# Learned estimates of DFT results for possibly hypothetical materials (not simulated directly)

Within ML-r2SCAN+rVV10, melt-quenched amorphous Si$_{0.63}$Al$_{0.37}$O$_{1.46}$N$_{0.24}$ (remark: a learned potential made the glass) is found to have a Young's modulus of 109 GPa.